## interface of In0.3125Ga0.6875As0.75Sb0.25 with indium phosphide, strained to GaSb (001)
ML-HSE06 with spin–orbit coupling results
remark: this method failed a lab check
electron barrier from the first layer into the second: 0.30 eV

## interface of InGaAs (In fraction 0.5625) with In0.25Al0.75As0.25Sb0.75, strained to In0.625Al0.375As (001)
ML-HSE06 with spin–orbit coupling results
remark: this method failed a lab check
electron barrier from the first layer into the second: 1.04 eV

## interface of SiGe (Ge fraction 0.1875) with SiGe (Ge fraction 0.75), strained to Si0.25Ge0.75 (110)
ML-HSE06 with spin–orbit coupling results
remark: this method failed a lab check
electron barrier from the first layer into the second: 0.35 eV

## interface of In0.5Al0.125Ga0.375As with InAlP (In fraction 0.875), strained to Al0.25Ga0.75P (001)
ML-HSE06 with spin–orbit coupling results
remark: this method failed a lab check
electron barrier from the first layer into the second: 0.12 eV

## interface of indium phosphide with aluminum arsenide, strained to InP (001)
ML-HSE06 with spin–orbit coupling results
remark: this method failed a lab check
electron barrier from the first layer into the second: 0.33 eV

## In0.25Ga0.75As/Al0.625Ga0.375As0.375Sb0.625 on AlAs0.45P0.55(110)
ML-HSE06 with spin–orbit coupling results
remark: this method failed a lab check
electron barrier from the first layer into the second: -0.04 eV

## In0.3125Ga0.6875As/In0.5625Al0.4375As on In0.6875Al0.3125P(110)
ML-HSE06 with spin–orbit coupling results
remark: this method failed a lab check
electron barrier from the first layer into the second: 0.37 eV

## interface of GaAsSb (Sb fraction 0.3125) with In0.25Al0.75As0.3125P0.6875, strained to In0.25Al0.75P (001)
ML-HSE06 with spin–orbit coupling results
remark: this method failed a lab check
electron barrier from the first layer into the second: -0.17 eV